At the ML-DFT-r2SCAN level, a-Ni81P10Ta9 (remark: a learned potential made the glass) shows an energy of formation ΔE_f of -0.17 eV/atom.